Predictions of a model fitted to DFT for real and hypothetical materials (not calculations):

## Na$_3$VSe$_4$(100) surface in Fdd2, #43
ML-r2SCAN+rVV10 results
specific surface energy: 0.31 J m⁻²

## WGe3 in I4/mmm, (001) surface
ML-r2SCAN results
specific surface energy: 1.08 J m⁻²

## CuMgWMoO$_8$($\bar{1}$21) surface in P$\bar{1}$, #2
ML-r2SCAN+U results
specific surface energy: 0.64 J m⁻²

## LaTi$_7$(10$\bar{1}$1) surface in R$\bar{3}$m, #166
ML-r2SCAN results
specific surface energy: 1.54 J m⁻²

## MgTa$_5$N$_6$(0001) surface in P6$_3$/mmc, #194
ML-r2SCAN results
specific surface energy: 2.67 J m⁻²

## NbCuN$_2$(100) surface in P4/mmm, #123
ML-r2SCAN results
specific surface energy: 0.89 J m⁻²

## TiNb$_2$ON$_4$(051) surface in Ima2, #46
ML-r2SCAN results
specific surface energy: 1.25 J m⁻²

## Co$_9$Sn$_4$Ge$_7$(10$\bar{1}$2) surface in P$\bar{6}$m2, #187
ML-r2SCAN results
specific surface energy: 1.30 J m⁻²

## Pd$_2$FeNb$_3$Te$_6$(0001) surface in P31m, #157
ML-r2SCAN+rVV10 results
specific surface energy: 0.37 J m⁻²

## GaN in F-43m, (110) surface
ML-r2SCAN results
specific surface energy: 2.04 J m⁻²

## ScTa$_3$N$_6$(10$\bar{1}$7) surface in R3, #146
ML-r2SCAN results
specific surface energy: 1.60 J m⁻²

## SnSe$_7$(114) surface in I4/mmm, #139
ML-r2SCAN+rVV10 results
specific surface energy: 0.20 J m⁻²

## Rb2BeSnS4 in I-4, (301) surface
ML-r2SCAN results
specific surface energy: 0.36 J m⁻²

## Lu$_2$ScGa$_3$O$_9$(11$\bar{2}$0) surface in P6$_3$cm, #185
ML-r2SCAN results
specific surface energy: 1.14 J m⁻²

## MgTiN$_2$(001) surface in I4$_1$/amd, #141
ML-r2SCAN results
specific surface energy: 1.19 J m⁻²

## BiCa$_2$O$_2$(SbO$_4$) in Cmcm, #63, (221) surface plane
ML-r2SCAN+rVV10 results
specific surface energy: 0.88 J m⁻²